{"compound": "GaBe₂CuTe₄", "space_group": "I4̄, no. 82", "method": "ML-r²SCAN+rVV10", "directionally averaged lattice thermal conductivity κl at 300 K for a monoisotopic composition (Peierls–Boltzmann equation, r2SCAN) [W/(m K)]": 20.6}
{"compound": "amorphous Al45Zr29La22Si4 oxide", "method": "ML-r2SCAN", "remark": "a learned potential made the glass", "low-frequency dielectric constant": 16.4}